Estimates from a network trained on simulations for possibly hypothetical materials (not first-principles results).

Ga3Rh4Mg in Pmmm, neutral Mg vacancy, μ_Mg at the Mg-rich limit
functional: ML-DFT (r2SCAN)
formation energy: 2.43 eV

Bi4Sc4Se in C2/m, neutral Se vacancy, μ_Se at the Se-rich limit
functional: ML-r2SCAN+rVV10
formation energy: 4.53 eV

VIrS5 in Pnma, neutral vanadium vacancy, μ_V at the V-rich limit
functional: ML-r2SCAN+U
formation energy: 4.97 eV

W5C2 in C2/c, neutral C vacancy, μ_C at the C-rich limit
functional: ML-DFT (r2SCAN)
formation energy: 0.66 eV